{"compound": "AsIF2", "space_group": "P-1, no. 2", "method": "ML-HSE06", "predicted bandgap energy [eV]": 3.78}